Estimates, from a fitted model

# ML-estimated compression modulus [GPa]; ML-estimated formation enthalpy [eV atom⁻¹]
RbSc0.85Bi0.15O2 (R-3m) = 93 -2.79
Al2OTe2 = 23.2 -1.38
B3LaO9Sr3 = 85 -3.24
Ba0.2Fe0.8S2 = 57 -0.73
TeMn2 = 44.1 -0.23
Nb2Te8Zn3 = 27.0 -0.50
TiB1.37Si0.6 = 192 -0.83
C4Gd4Ni3 = 123 -0.47
LaMn5 = 70 -0.08
CaCdO6Ti2 = 164 -2.99
Ta0.06La0.94 = 29.0 -0.01
EuO3Pb = 128 -2.32
Er2Sn4CN6 = 80 -0.53
GdLaOs4Si12Tl3 = 137 -0.37
GdPd3B0.3395Si0.0105 = 146 -0.81
ZrMn2MoO6 = 153 -2.53
Cl10OsSr3 = 28.8 -2.07
YFe4 (P4/mbm) = 108 -0.06
As3CrLa = 96 -0.81
GdCl3O12 = 37.5 -0.71
As4Na2Re = 30.9 -0.26
Ga3La3O11Se = 115 -2.73
Zn2.98Dy0.02Sb2 = 52 -0.12
Ag0.9K0.1Cl = 35.5 -0.78